Estimates from a network trained on simulations for known or invented materials

compound & space group & method & result \\
\hline
MgZn₂S₃ & #63 & ML-DFT-r2SCAN & total magnetic moment per atom 0.00 μB/atom \\
CaAg₂Zn & #166 & ML-DFT-r2SCAN & interband contribution to ε2 at 1 eV 18 \\
CaCo₂P₂O₈ & #142 & ML-r²SCAN+U & highest phonon frequency ω_max 1169 cm-1 \\
copper sesquioxide & #43 & ML-DFT-r2SCAN & maximum d33 over all directions 3 pC/N \\